Estimates, from a fitted model

compound | ML-estimated elastic stiffness c_44 [GPa]
Mo₀.₂₂Nb₀.₇₈Te₂: 22
Nb₀.₁₁V₀.₈₉: 32
Sn₀.₂Ge₀.₈: 47
Ru0.25Os0.75: 250
BaSm₂Al₂O₇: 100
Fe₇P: 90
Fe₀.₇₇Mn₀.₂₃ (Fm3̄m): 140
MgSi (P2₁3): 36
Ca₆In₃Tc₂Br₃O₁₃: 39
Ne₀.₉I₀.₁: 1.5
Cr₀.₅₃Fe₀.₄₇: 110
Na₃BiTe₃: 10
NiWS3: 31
ScAu₆: 43
InMoP₃C₄O₁₈: 20
CrNiSe: 43